ML estimates for known or invented materials:

ML-r²SCAN gives Li8SiO6 (P63cm) a predicted least direct gap slope with log volume of -5.00 eV. ML-r²SCAN gives MgZn(SO4)2 (R-3) a predicted least direct gap slope with log volume of -5.79 eV. ML-r2SCAN+rVV10 gives Ag3Cs3As2 (R-3m) a predicted least direct gap slope with log volume of 1.16 eV. ML-r2SCAN+U gives V4CaO6 (P21/m) a predicted least direct gap slope with log volume of 0.90 eV. ML-r2SCAN+rVV10 gives TcZnO3F3 (P21) a predicted least direct gap slope with log volume of 1.26 eV. ML-r2SCAN+rVV10 gives Cd3As2P4 (R-3m) a predicted least direct gap slope with log volume of -0.13 eV. ML-r²SCAN gives MgZnSnF6 (P312) a predicted least direct gap slope with log volume of 4.21 eV. ML-r2SCAN+rVV10 predicts that TiAg2BaS4 (I222) has a predicted least direct gap slope with log volume of 3.03 eV. ML-r2SCAN+rVV10 predicts that C4H16Al2N2O7Sb2 (C2/c) has a predicted least direct gap slope with log volume of 0.56 eV. ML-r2SCAN+U gives Mo5Ag12S17 (P-1) a predicted least direct gap slope with log volume of 0.65 eV. ML-r2SCAN+U predicts that CaCuZnF6 (C2) has a predicted least direct gap slope with log volume of 1.31 eV. ML-r²SCAN predicts that AgZnSc2La4O11 (P21/c) has a predicted least direct gap slope with log volume of 0.34 eV. ML-r²SCAN gives 6H-perovskite Ru2NdBa3O9 (P63/mmc) (remark: 4f levels left out) a predicted least direct gap slope with log volume of -0.02 eV. ML-r2SCAN+rVV10 gives C4H10Cu2F2N2 (C2/c) a predicted least direct gap slope with log volume of 1.14 eV. ML-r2SCAN+rVV10 gives C24H40N2Te4 (P-1) a predicted least direct gap slope with log volume of 0.36 eV. ML-r2SCAN+rVV10 predicts that Te14H4S12 (P-1) has a predicted least direct gap slope with log volume of 1.99 eV. ML-r²SCAN gives CdGa4As4S (R3m) a predicted least direct gap slope with log volume of -6.55 eV. ML-r²SCAN gives CaGdPO (R-3m) a predicted least direct gap slope with log volume of 0.24 eV. ML-r²SCAN gives CaIr4In2Sn4 (I-42m) a predicted least direct gap slope with log volume of -0.52 eV. ML-r²SCAN gives CrZn2N3 (P-1) a predicted least direct gap slope with log volume of -0.31 eV. ML-r²SCAN gives BaSrCd2O2Te2 (P3m1) a predicted least direct gap slope with log volume of -3.24 eV. ML-r2SCAN+rVV10 predicts that C14H10Cl2N2O (P-1) has a predicted least direct gap slope with log volume of 1.00 eV. ML-r2SCAN+U gives Ba2ScCr2F11 (Pmma) a predicted least direct gap slope with log volume of 1.00 eV. ML-r²SCAN gives Ba8K2Sb4O21 (C2/m) a predicted least direct gap slope with log volume of -1.06 eV.